Q: What does ML-r²SCAN+rVV10 give for VRbAs<sub>2</sub>S<sub>7</sub> in P2<sub>1</sub>/c, no. 14 (at 300 K)?
A: The monoisotopic lattice thermal conductivity is 0.57 W m⁻¹ K⁻¹.

Task: estimate the ML-r²SCAN result for MoBa<sub>2</sub>O<sub>4</sub> in Pnma, no. 62.
Answer: average lattice thermal conductivity κ<sub>L</sub> at 300 K without isotope scattering (Boltzmann transport equation, r2SCAN) 1.19 W m⁻¹ K⁻¹

Task: estimate the ML-r²SCAN result for Al<sub>2</sub>BeO<sub>4</sub> in Fd-3m, no. 227 (temperature: 300).
Answer: average lattice thermal conductivity κ<sub>L</sub> at 300 K without isotope scattering (Boltzmann transport equation, r2SCAN) 44 W m⁻¹ K⁻¹

Q: What does ML-r²SCAN+rVV10 give for TiYNaO<sub>4</sub> in Fmm2, no. 42?
A: The average lattice thermal conductivity κ<sub>L</sub> at 300 K without isotope scattering (Boltzmann transport equation, r2SCAN) is 3.9 W m⁻¹ K⁻¹.